{"compound": "Sn2BrF3", "space_group": "C222_1", "method": "ML-r2SCAN shifted to the HSE06 gap", "estimated onset–gap separation (E_onset − E_gap) [eV]": 0.215}
{"compound": "CrSnAsO6", "space_group": "P4_2nm", "method": "ML-r2SCAN+U shifted to the HSE06 gap", "estimated onset–gap separation (E_onset − E_gap) [eV]": 0.797}
{"compound": "BaP", "space_group": "P-62m", "method": "ML-r2SCAN+rVV10 shifted to the HSE06 gap", "estimated onset–gap separation (E_onset − E_gap) [eV]": 0.418}
{"compound": "MoS3", "space_group": "P2_1/m", "method": "ML-r2SCAN+rVV10 shifted to the HSE06 gap", "estimated onset–gap separation (E_onset − E_gap) [eV]": 0.379}
{"compound": "Cu2CdGeO3S", "space_group": "Cm", "method": "ML-r2SCAN shifted to the HSE06 gap", "estimated onset–gap separation (E_onset − E_gap) [eV]": 0.120}
{"compound": "Eu3Al10Ag2Te6I26", "space_group": "P2/c", "method": "ML-r2SCAN+rVV10 shifted to the HSE06 gap", "estimated onset–gap separation (E_onset − E_gap) [eV]": 0.313}
{"compound": "Tl3TaSe2S2", "space_group": "Fmm2", "method": "ML-r2SCAN shifted to the HSE06 gap+SOC", "estimated onset–gap separation (E_onset − E_gap) [eV]": 0.235}
{"compound": "N16H15", "space_group": "Pnma", "method": "ML-r2SCAN+rVV10 shifted to the HSE06 gap", "estimated onset–gap separation (E_onset − E_gap) [eV]": 0.086}
{"compound": "Bi2MgTiO6", "space_group": "Pc", "method": "ML-r2SCAN+rVV10 shifted to the HSE06 gap", "estimated onset–gap separation (E_onset − E_gap) [eV]": 0.408}
{"compound": "Cs2YNpSe4", "space_group": "P-3m1", "method": "ML-r2SCAN+rVV10 shifted to the HSE06 gap", "estimated onset–gap separation (E_onset − E_gap) [eV]": 0.122}
{"compound": "AcTmTl2Te4O12", "space_group": "P-1", "method": "ML-r2SCAN shifted to the HSE06 gap", "remark": "4f levels left out", "estimated onset–gap separation (E_onset − E_gap) [eV]": 0.157}
{"compound": "Mn2V2O7", "space_group": "C2/m", "method": "ML-r2SCAN shifted to the HSE06 gap", "estimated onset–gap separation (E_onset − E_gap) [eV]": 0.131}
{"compound": "SnY4Ag6S10", "space_group": "P-1", "method": "ML-r2SCAN shifted to the HSE06 gap", "estimated onset–gap separation (E_onset − E_gap) [eV]": 0.336}
{"compound": "RbGdMgO3", "space_group": "Cmcm", "method": "ML-r2SCAN+U shifted to the HSE06 gap", "estimated onset–gap separation (E_onset − E_gap) [eV]": 0.198}
{"compound": "RbBa2Ni2F11", "space_group": "I4/mmm", "method": "ML-r2SCAN+U shifted to the HSE06 gap", "estimated onset–gap separation (E_onset − E_gap) [eV]": 0.216}
{"compound": "FrBiMo2O8", "space_group": "P-3", "method": "ML-r2SCAN+U shifted to the HSE06 gap", "estimated onset–gap separation (E_onset − E_gap) [eV]": 0.082}
{"compound": "Ra7SrTi8O24", "space_group": "I4mm", "method": "ML-r2SCAN shifted to the HSE06 gap", "estimated onset–gap separation (E_onset − E_gap) [eV]": 0.451}
{"compound": "ZnAl2Te4", "space_group": "P-42m", "method": "ML-r2SCAN shifted to the HSE06 gap", "estimated onset–gap separation (E_onset − E_gap) [eV]": 0.301}
{"compound": "danburite (CaSi2B2O8)", "method": "ML-r2SCAN shifted to the HSE06 gap", "estimated onset–gap separation (E_onset − E_gap) [eV]": 0.777}
{"compound": "K2ZrAs2", "space_group": "Ibam", "method": "ML-r2SCAN+rVV10 shifted to the HSE06 gap", "estimated onset–gap separation (E_onset − E_gap) [eV]": 0.140}
{"compound": "K3Na7Pu6Re2Br36", "space_group": "Aem2", "method": "ML-r2SCAN+rVV10 shifted to the HSE06 gap", "estimated onset–gap separation (E_onset − E_gap) [eV]": 0.091}
{"compound": "Cs2SrHgF6", "space_group": "Fm-3m", "method": "ML-r2SCAN shifted to the HSE06 gap", "estimated onset–gap separation (E_onset − E_gap) [eV]": 0.949}
{"compound": "Zr2Nb5NO9", "space_group": "P3m1", "method": "ML-r2SCAN+U shifted to the HSE06 gap", "estimated onset–gap separation (E_onset − E_gap) [eV]": 0.355}
{"compound": "Cs3Ge2C6I13", "space_group": "I4/mmm", "method": "ML-r2SCAN+rVV10 shifted to the HSE06 gap", "estimated onset–gap separation (E_onset − E_gap) [eV]": 0.191}